Q: What does ML-r2SCAN+rVV10 give for Bi3SO2F3 in P-1?
A: The electron DOS mass m_de is 0.94 m₀.

Task: estimate the ML-r2SCAN+rVV10 result for triclinic C22H32N6O6 in P-1.
Answer: electron DOS mass m_de 7.7 m₀

Task: estimate the ML-r2SCAN+U result for hexagonal Os3Zn2O8 in P63mc.
Answer: electron DOS mass m_de 7.0 m₀

Q: What does ML-r2SCAN+U give for monoclinic CaSO2 in P21/m?
A: The electron DOS mass m_de is 1.82 m₀.

Q: What does ML-r2SCAN+rVV10 give for Ag2GeHfCl8 in P-1?
A: The electron DOS mass m_de is 3.5 m₀.

Task: estimate the ML-r2SCAN+rVV10 result for rhombohedral TlRb3I4 in R-3m.
Answer: electron DOS mass m_de 1.05 m₀

Q: What does ML-r2SCAN+rVV10 give for rhombohedral Ge2As3Au3S4O12 in R3?
A: The electron DOS mass m_de is 0.70 m₀.

Q: What does ML-DFT-r2SCAN give for orthorhombic NaGeON in Pca21?
A: The electron DOS mass m_de is 0.35 m₀.

Q: What does ML-DFT-r2SCAN give for triclinic ZnMg2Li4Te3O13 in P-1?
A: The electron DOS mass m_de is 0.88 m₀.

Task: estimate the ML-r2SCAN+rVV10 result for triclinic C17H21BrAg in P-1.
Answer: electron DOS mass m_de 6.3 m₀

Q: What does ML-DFT-r2SCAN give for orthorhombic PuInK2F8 in Pmmm?
A: The electron DOS mass m_de is 8.4 m₀.

Q: What does ML-DFT-r2SCAN give for monoclinic Cs2V2P2Au2S4O25 in C2/m?
A: The electron DOS mass m_de is 9.1 m₀.

Task: estimate the ML-DFT-r2SCAN result for orthorhombic CuBa2Li7N4 in Imm2.
Answer: electron DOS mass m_de 0.88 m₀

Task: estimate the ML-r2SCAN+U result for cubic GdCsO3 in Pm-3m.
Answer: electron DOS mass m_de 2.36 m₀

Q: What does ML-r2SCAN+rVV10 give for CsRbK2OBr2 in P1?
A: The electron DOS mass m_de is 0.39 m₀.

Q: What does ML-DFT-r2SCAN give for Ga8Si7CO28 in P1?
A: The electron DOS mass m_de is 0.47 m₀.